Estimates, from a fitted model

For each compound: ML-estimated ionization energy [eV]; ML-estimated Hill shear modulus [gigapascals]
KB(CAs)4 | 5.8 8.6
cesium silver lithium selenide (CsAg4LiSe3) | 4.7 12.9
Sn3As4 (Fd-3m) | 5.2 28.9
potassium copper selenide (KCuSe2) (I-42d) | 4.9 11.4
Cs3Hf3Bi2I21 | 6.2 6.0
Ba2Cu2ReS2Cl5 | 5.5 14.3
BTe | 5.1 27.9
zinc tin nitride (Zn0.32Sn1.68N2) | 5.5 69
LiAg2Cl3 | 7.2 8.2
HgH6CI3Cl | 6.1 4.32
V3RhO9 | 7.6 32.8
CoH4C3SIN3 | 6.4 8.1
ZrS0.41Se1.59 | 6.4 24.4
ZrSe0.23S1.77 | 6.8 26.0
cesium potassium silver iodide (CsK2AgI4) | 6.0 5.8
EuAs2S4 | 5.2 15.7